These calculated values have been blurred a little, so none is exact

| compound | space group | system | functional | remark | result |
|---|---|---|---|---|---|
| diamond cubic Si | - | Bi–F complex (Bi<sub>Si</sub>–F<sub>i</sub>) | approximate HSE06 | - | binding energy of the complex (isolated defects minus complex) for Bi<sub>Si</sub><sup>+</sup> + F<sub>i</sub><sup>-</sup> -> (Bi<sub>Si</sub>–F<sub>i</sub>)<sup>0</sup> 1.32 eV |
| alpha-Al2O3 | R-3c | F on O's site next to Zn on Al's site | approximate HSE06 | - | (0/2−) level relative to the valence band maximum 7.47 eV |
| monoclinic HfO2 | P21/c | Al on Hf's site next to Si on Hf's site | approximate HSE06 | - | (0/−) level relative to the valence band maximum 1.26 eV |
| α-quartz SiO<sub>2</sub> | No. 154 | C–Ge complex (C<sub>O</sub>–Ge<sub>Si</sub>) | approximate HSE06 | C_O–Ge_Si can rearrange into a lower defect | (−/2−) level relative to the valence band maximum 5.72 eV |